Surrogate-model predictions

formula & functional & remark & work of separation [J m⁻²] \\
\hline
β-W(100)/CrB-type TaB(010) stack & ML-predicted r2SCAN+rVV10 & - & 6.5 \\
I4/m Ti4O5(100) on P63/mmc ScTe(10-10) & ML-predicted r2SCAN+rVV10 & - & 1.1 \\
α-Pa(101)/monoclinic NbSb$_2$(001) stack & ML-predicted r2SCAN+rVV10 & - & 3.3 \\
Cmcm CaTi2O4(010) on Im-3m Li(110) & ML-predicted r2SCAN+rVV10 & - & 1.7 \\
cubic Ir(110)/orthorhombic SiS$_2$(100) stack & ML-predicted r2SCAN+rVV10 & this method failed a lab check: work of separation & 1.1 \\
hexagonal Tb(10$\bar{1}$0)/tetragonal MgF$_2$(101) stack & ML-predicted r2SCAN+rVV10 & this method failed a lab check: work of separation & 0.8 \\
anti-ThCr2Si2-type Gd$_2$BiO$_2$(001)/orthorhombic ScSi(111) stack & ML-predicted r2SCAN+rVV10 & - & 1.8 \\
I-42d MgGeP2(110) on Fm-3m Na2S(111) & ML-predicted r2SCAN+rVV10 & - & 0.4 \\
orthorhombic Bi$_2$S$_3$(100)/tetragonal CdGeAs$_2$(100) stack & ML-predicted r2SCAN+rVV10 & - & 0.5 \\
tetragonal Nb$_4$O$_5$(100)/rhombohedral Ba$_2$NF(10$\bar{1}$4) stack & ML-predicted r2SCAN+rVV10 & this method failed a lab check: work of separation & 1.8 \\
cubic AlAs(110)/rhombohedral KTbS$_2$(10$\bar{1}$4) stack & ML-predicted r2SCAN+rVV10 & - & 0.7 \\
P6/mmm BaAg5(11-21) on Im-3m Nb(110) & ML-predicted r2SCAN+rVV10 & - & 2.3 \\
C15 ScNi$_2$(110)/body-centered tetragonal In(001) stack & ML-predicted r2SCAN+rVV10 & - & 2.9 \\
TiAl(101) on MoN(0001) (δ-MoN structure) & ML-predicted r2SCAN+rVV10 & this method has passed no lab check, and failed one on pairs that react & 5.2 \\
cubic SrPd$_2$(100)/rock-salt HoN(100) stack & ML-predicted r2SCAN+rVV10 & this method failed a lab check: work of separation & 1.5 \\
F-43m ZnTe(110) on P-3m1 BaMg2Bi2(0001) & ML-predicted r2SCAN+rVV10 & - & 0.5 \\
β-Mo$_2$N(001)/tetragonal CoGa$_3$(001) stack & ML-predicted r2SCAN+rVV10 & - & 3.5 \\
Fm-3m LaMg3(110) on I-4 Ni3P(100) & ML-predicted r2SCAN+rVV10 & - & 3.1 \\
CsCl-type TmTl(100)/rhombohedral Y$_2$C(0001) stack & ML-predicted r2SCAN+rVV10 & - & 2.3 \\
CuAu(101) on PbF2(111) (fluorite structure) & ML-predicted r2SCAN+rVV10 & this method failed a lab check: a work of adhesion's change between two substrates & 0.7 \\
tetragonal Nb$_4$N$_5$(100)/cubic SrF$_2$(111) stack & ML-predicted r2SCAN+rVV10 & this method failed a lab check: work of separation & 1.2 \\
fcc Pd(100)/cubic Co$_2$MnSi(111) stack & ML-predicted r2SCAN+rVV10 & - & 4.4 \\
Fm-3m TaC(100) on Fm-3m BaSe(100) & ML-predicted r2SCAN+rVV10 & this method failed a lab check: work of separation & 0.7 \\
fcc Pt(100)/TiSi$_2$(001) [Fddd] stack & ML-predicted r2SCAN+rVV10 & - & 5.1 \\